Provenance: each value below was estimated by a machine-learned model emulating the named method, and none was calculated or measured. Some random noise has been added.

This section concerns the aluminum(001)/vanadium nitride (001) (rock salt structure) boundary decorated with F at 0.40 monolayer coverage (remark: this method has passed no lab check, and failed one on pairs that react), whose work of separation (relaxed separated slabs minus the joined interface, per unit area, with the impurity on its preferred side) in estimated r2SCAN+rVV10 is 1.12 J m-2.
The short answer is that the estimated r2SCAN film-substrate work of separation (including relaxation, with the impurity remaining on the surface where it is more stable) for the cobalt(0001)/tantalum pentoxide (100) (B-type pentoxide structure) interface with 5.0e14 N atoms per square centimetre (remark: not checked against measurements) is 0.70 J m-2.
In the estimated r2SCAN description of dititanium nitride (111) (anti-rutile structure) coated with rhodium(001), with Ti impurities at 6.2e14 cm⁻² at the boundary (remark: not checked against measurements), the relaxed film-substrate work of separation is 2.6 J m-2.
We report the estimated r2SCAN interfacial work of separation (both surfaces relaxed, impurity retained by the one that binds it more strongly) for iridium(111) in contact with calcium stannate (001) (orthorhombic perovskite structure) across an interface containing H impurities at 1.0e15 cm⁻² (remark: not checked against measurements) as 0.5 J m-2.
If estimated r2SCAN+rVV10 is used for hafnium oxide (210) (polar orthorhombic hafnia structure) covered first with 1.3e15 atoms/cm² of S and then with palladium(001) (remark: this method failed a lab check: a work of adhesion's change between two substrates), the resulting relaxed separation energy per unit area is 0.79 J m-2.
Evaluating the work of separation after relaxation for silver(111) on TaN-terminated ditantalum nitride (-12-11) (ε-Fe2N structure) with N at 5.9 atoms per nm² trapped beneath the film (remark: not checked against measurements) with estimated r2SCAN gives 1.12 J m-2.
The estimated r2SCAN+rVV10 result for the relaxed adhesion energy (work per area to split the interface, minimized over which surface keeps the impurity) of a layer of sodium(110) on a substrate of Ti-terminated pentatitanium trisilicide (10-11) (Mn5Si3 structure) with O at an areal density of 3.3 nm^-2 sandwiched between them (remark: this method has passed no lab check, and failed one on pairs that react) is 0.94 J m-2.
Question: For lead fluoride (111) (fluorite structure) covered first with Si at a dose of 1.0e15 cm^-2 and then with palladium(001) (remark: not checked against measurements), what is the work of separation (relaxed, with the impurity staying on whichever surface gives the lower energy) in estimated r2SCAN? Answer: 1.0 J m-2.
Checked the estimated r2SCAN relaxed separation work for platinum(111) in contact with zirconia(001) (tetragonal zirconia structure) across an interface containing 10.3 atoms/nm² of F (remark: not checked against measurements) and got 1.2 J m-2.
Based on estimated r2SCAN, the work of separation (relaxed separated slabs minus the joined interface, per unit area, with the impurity on its preferred side) for the tantalum(110)/pentatitanium trisilicide (10-10) (Mn5Si3 structure) boundary decorated with Cr at 13.2 atoms per nm² (remark: not checked against measurements) is estimated at 4.43 J m-2.
We consider the cobalt(0001)/indium oxide (01-12) (corundum structure) stack with 14.2 atoms of O per square nanometre between the layers (remark: this method failed a lab check: a work of adhesion's change between two substrates), for which the estimated r2SCAN+rVV10 relaxed work of separation is about 0.3 J m-2.
Based on estimated r2SCAN+rVV10, the relaxed separation energy per unit area for ruthenium dioxide (110) (rutile structure) covered first with Mg at a coverage of 0.20 ML and then with nickel(111) (remark: this method has passed no lab check, and failed one on pairs that react) is estimated at about 2.0 J m-2.
What does estimated r2SCAN+rVV10 give for the film-substrate work of separation (including relaxation, with the impurity remaining on the surface where it is more stable) of the niobium(110)/PtCoO$_2$(01-12) (delafossite structure) interface with 9.4e14 atoms/cm² of O (remark: this method has passed no lab check, and failed one on pairs that react)? 2.02 J m-2.
For the interfacial work of separation (both surfaces relaxed, impurity retained by the one that binds it more strongly) for ruthenium(0001) on Sr-terminated strontium stannate (010) (orthorhombic perovskite structure) with an amount of C equivalent to 0.20 ML trapped beneath the film (remark: this method failed a lab check: a work of adhesion's change between two substrates), the estimated r2SCAN+rVV10 value is 1.1 J m-2.
Modelling sodium(110)/TiO2-terminated strontium titanate (001) (cubic perovskite structure) with B at 14.0 atoms per nm² between film and substrate (remark: this method failed a lab check: a work of adhesion's change between two substrates) with estimated r2SCAN+rVV10, one finds that the relaxed work of adhesion is 1.1 J m-2.
Property: relaxed work of adhesion; system: copper(111)/magnesium fluoride (100) (rutile structure) with S at 4.8 atoms per nm² between film and substrate (remark: not checked against measurements); estimated r2SCAN value: 0.3 J m-2.
Estimated r2SCAN | tungsten(110) on tungsten disilicide (110) (molybdenum disilicide structure) with an amount of Zr equivalent to 0.60 ML where the two meet (remark: not checked against measurements) | relaxed work of separation (cost per unit area of detaching the film, with the impurity on the more favourable face) | about 3.4 J m-2
